ML-r2SCAN+rVV10 predicts that melt-quenched amorphous Si-Y-O-N (cation ratio Si:Y = 79:21, N/(N+O) = 0.65) (remark: a learned potential made the glass) has a formation energy of -1.88 eV/atom.
ML-r2SCAN+rVV10 gives amorphous Zn63Mo37 oxide (remark: a learned potential made the glass) a density of 5.53 g/cm³.
ML-r2SCAN gives monoclinic bismuth magnesium iridium oxide Bi2MgIrO6 (P21/c) a bulk modulus of 126 GPa.
an ML model of a learned potential predicts that melt-quenched amorphous SiYTiOx (Si:Y:Ti = 70:17:13) has a density of 2.80 g/cm³.